Estimates, from a fitted model

ML-estimated thermal conductivity [W/(m K)]
BSe 80
CeSiS$_4$ [I4$_1$/acd] 1.66
NiSb$_3$ 21.3
ordered V$_2$Se$_{1.5}$S$_{1.5}$ 2.97
SnCl$_4$ 1.25
LiFeHg [F$\bar{4}$3m] 16.5
Al$_{1.74}$Sb$_{0.26}$Se$_{0.15}$ 17.9
TiHgN$_2$ 6.3
SnAs5Sb3 5.4
LaFe4S12 4.03
CsSm(SiO$_3$)$_2$ 1.52
Na2Bi4O7 1.67
CaFPbBiS3 0.92
Ho2SnTe5 0.82
Si$_3$PdAs$_4$ 6.6
Sn3MoS8 2.85
RbNa3CdAs2 1.15
Cu3NbO2.1I1.9 1.54
Nb$_2$Tl$_5$I$_9$S$_4$ 0.364
Ti$_{0.11}$Zr$_{0.89}$B$_2$ [P6/mmm] 101
CsAg$_5$Te$_{2.55}$Zr$_{0.45}$ 0.198
Al$_{0.92}$Ga$_{1.08}$O$_3$ 12.0
Bi$_2$Cr$_3$O$_{12}$ 1.73
Nb2PtS6 14.2
CsSe 0.69
Rb$_{10}$Fe$_2$Si$_2$H$_{10}$O$_{17}$ 0.94
Ce0.94La0.06O1.9 9.1
Ca$_4$GaTaO$_8$ 2.09
TiNiTe2 2.22
Zn0.7Fe0.3Se 3.13
Gd$_2$Zr$_2$P$_4$O$_{13}$ 2.95
PtSiS 13.4